Estimates for ideal, clean interfaces

| compound | theory | remark | work of separation [J/m²] |
|---|---|---|---|
| cubic lanthanum tristannide (111)/gallium selenide (0001) [P6̄m2] stack | surrogate r2SCAN+rVV10 | this method failed a lab check: work of separation | 0.45 |
| Al₃Sc(111) on an YB-terminated yttrium diboride (112̄1) substrate | surrogate r2SCAN+rVV10 | this method has passed no lab check, and failed one on pairs that react | 2.52 |
| cubic TiRu(110)/tetragonal NbPd₃(112) stack | surrogate r2SCAN+rVV10 | - | 4.57 |
| orthorhombic Y₃TaO₇(010)/orthorhombic thallium fluoride (100) stack | surrogate r2SCAN+rVV10 | - | 0.56 |
| orthorhombic AuSn₄(010)/cubic VRh₃(111) stack | surrogate r2SCAN+rVV10 | - | 2.81 |
| P63/mmc V2GaC(0001) on Fm-3m HfO2(110) | surrogate r2SCAN+rVV10 | this method failed a lab check: work of separation | 2.56 |
| I4/mmm NbGa3(001) on P63/mcm Nb5N6(0001) | surrogate r2SCAN+rVV10 | - | 2.2 |